Surrogate-model predictions

ML-estimated r2SCAN gives Ru_C–V_C pair [-2] in C (diamond-cubic) a migration barrier of 7.64 eV.
surrogate r2SCAN gives interstitially diffusing C in the +2 charge state in quartz-type GeO2 a migration barrier of 1.23 eV.
surrogate HSE06 predicts that Be at an Al site next to substitutional Ge on the Al sublattice in α-Al2O3 has a complex binding energy for total charge -4 of -0.85 eV.
surrogate HSE06 gives the Cu_Ga-C_i pair in zinc-blende GaAs (remark: shallow levels aren't counted) a location of ε(-1/-2) above the valence band edge of 0.96 eV.
ML-HSE06 gives N replacing an O atom next to an extra, interstitial Na atom in rhombohedral LaAlO3 (remark: shallow levels aren't counted) a +5/+4 ionization level above the VBM of 0.45 eV.
ML-estimated HSE06 gives an interstitial Mn atom as a nearest neighbour of a single O vacancy in HfZrO4 [Pc] (an ordered alloy) a binding energy (positive if they attract) (v_O(+1) + Mn_i(0) → v_O–Mn_i(+1)) of 1.2 eV.
ML-HSE06 gives Te on O's site next to interstitial C in cubic Y2O3 [Ia-3] (remark: shallow levels aren't counted) a +6/+4 level, VBM-referenced of 0.55 eV.
ML-predicted HSE06 gives Hf on the Al site next to Te in place of one As atom in cubic AlAs a binding energy (positive if they attract) (between neutral defects) of 0.36 eV.